Estimates, from a fitted model

Each compound, then its ML-estimated thermal conductivity λ [W/(cm K)]
LaSbTe₂O: 0.0119
Ti₂Te₄Cl₂O₁₁: 0.0131
BaFeMgO5Y: 0.0355
P2₁/c Ba₃Be₂O₅: 0.0214
Si₂CrS₈Ag₅: 0.00302
Al0.8In3.2Cu12S13: 0.0143
NbF₄: 0.050
LiZrSn: 0.083